Machine-learning estimates, not calculations

surrogate HSE06 run on wurtzite ZnO (space group P63mc), F on O's site next to P on Zn's site (remark: shallow levels aren't counted) finished: +4/+2 thermodynamic level (from VBM) = 1.18 eV
surrogate HSE06 run on α-quartz GeO2 (space group P3121), Zn on Ge's site next to a vacancy of Ge (remark: shallow levels aren't counted) finished: transition level below conduction band (-2/-4) = 0.66 eV
ML-predicted HSE06 run on monoclinic HfO2, N on O's site next to interstitial N (remark: shallow levels aren't counted) finished: transition level above valence band (-2/-4) = 4 eV
ML-estimated r2SCAN run on Cu2O (space group Pn-3m), N migration by the interstitial mechanism, cuprite, charge -1 finished: long-range migration barrier = 0.9 eV
estimated r2SCAN run on TiC, Nb on the C site paired with a C vacancy, rock-salt finished: migration barrier = 5.1 eV
ML-HSE06 run on zinc-blende InP, gallium atom occupying a phosphorus site paired with nitrogen on the phosphorus site finished: binding energy (attraction positive) for Ga_P(+4) + N_P(0) → Ga_P–N_P(+4) = 0.36 eV
estimated HSE06 run on HfZrO4 (space group Pc), nearest-neighbour pair of a vacancy left by a missing O atom and interstitial K, an ordered alloy finished: binding energy of the neutral pair = 1.21 eV
ML-estimated HSE06 run on α-quartz SiO2 (space group P3221), K at an interstitial site in the first coordination shell of a vacant Si site finished: binding energy (positive if they attract) (v_Si(-2) + K_i(+1) → v_Si–K_i(-1)) = 4.57 eV
surrogate HSE06 run on β-Si3N4, nearest-neighbor pair of a V_Si vacancy and Ba substituting for Si (remark: shallow levels aren't counted) finished: ε(-3/-4) referenced to the valence band edge = 3.59 eV
surrogate HSE06 run on zinc-blende AlAs, first-neighbour pair formed by Ta at a site normally held by Al and Li occupying one Al site finished: defect-pair binding energy for Li_Al(-2) + Ta_Al(0) → Li_Al–Ta_Al(-2) = 0.16 eV
surrogate HSE06 run on wurtzite AlN, one O atom in place of a host N atom as a nearest neighbour of one Na atom in an interstitial position (remark: shallow levels aren't counted) finished: thermodynamic charge transition level (+2/0) from the valence band = 4.11 eV
surrogate HSE06 run on monoclinic ZrO2 (space group P21/c), C interstitial beside Si at a Zr site finished: binding energy (positive if they attract) (Si_Zr(0) + C_i(+4) → Si_Zr–C_i(+4)) = 1.98 eV
ML-predicted HSE06 run on Sc2O3 (space group Ia-3), interstitial Cu, q = 0, bixbyite finished: kinetic barrier to long-range diffusion = 0.76 eV
surrogate HSE06 run on 4H-SiC, 1NN complex of substitutional Bi on the Si site with B occupying one C site (remark: shallow levels aren't counted) finished: thermodynamic charge transition level (0/-2) from the valence band = 3.07 eV
ML-predicted HSE06 run on wurtzite GaN, nearest-neighbour configuration of a single Cd atom replacing Ga and W at a site normally held by Ga (remark: shallow levels aren't counted) finished: transition level above valence band (+2/+1) = 1.66 eV
ML-predicted HSE06 run on InGaZnO4 (space group P2/m), complex of Ga at a Zn site and a vacancy on the Ga site, an ordered alloy finished: pair binding energy for a Fermi level at the conduction band's bottom = 1.24 eV
ML-estimated HSE06 run on theta-Al2O3, As occupying one Al site in the first coordination shell of the In-on-Al substitution (remark: shallow levels aren't counted) finished: transition level below conduction band (+2/+1) = 3.4 eV
ML-estimated HSE06 run on tetragonal rutile SnO2, Si on the Sn site paired with a Si_Sn substitution (remark: shallow levels aren't counted) finished: location of ε(+2/+1) above the valence band edge = 0.3 eV
ML-HSE06 run on bulk 2H-MoS2, Cl on S's site next to Sc on Mo's site finished: binding energy of the pair in charge state 0 = 1.02 eV
estimated HSE06 hybrid DFT run on monoclinic gallium(III) oxide, defect pair of a Ni interstitial and a vanadium interstitial (remark: shallow levels aren't counted) finished: ε(+5/+4) − E_v = 1.44 eV
estimated HSE06 run on zinc-blende GaP (space group F-43m), Sn_Ga-W_Ga pair finished: binding energy (Fermi level at the conduction band's bottom) = 0.38 eV
ML-estimated r2SCAN run on InGaAs2 (space group P-4m2), Be in interstitial configuration carrying total charge 0, ordered zinc-blende finished: energy barrier for diffusion (excluding formation) = 0.85 eV
estimated HSE06 run on diamond-cubic Ge (space group Fd-3m), P on Ge's site next to interstitial Li finished: binding energy of the +2 complex = -0.38 eV
ML-estimated r2SCAN run on Y3Al5O12 (space group Ia-3d), N_i in the -3 charge state, garnet finished: long-range migration barrier = 1.48 eV